ML-r2SCAN gives Ir on ZnO(10-10) an interface energy of 2.6 J/m².
ML-r2SCAN predicts that zinc selenide (110) with a silver overlayer has an interface energy of 0.8 J/m².